formula  space group  theory  ε_2 at 0.75 eV excluding the intraband (Drude) term
La₄BiTe₂S  P2/m  ML-r²SCAN+rVV10  21.4
Ge₂TiZn  Fm3̄m  ML-r²SCAN  42.5
Mg2Si5  C2/c  ML-r²SCAN  14.0
Sc₆Mn₂Al₁₂Pd₄Rh₃  P6̄2m  ML-r²SCAN  53
La₂YPo₃  Cmmm  ML-r²SCAN  6.4
YScHf  P2/c  ML-r²SCAN  42.5
Cu₂IrZn₆  P3̄m1  ML-r²SCAN  50.6
Er2SiIr  P312  ML-r²SCAN  35.4
AlGa₃Co₂₀B₇  P4/mmm  ML-r²SCAN  50.6
SnSbP  Imm2  ML-r²SCAN+rVV10  22.6
Mg2AlZnNi4Ge4  P4mm  ML-r²SCAN  40.6
AgMgSb  C2/m  ML-r²SCAN  2.96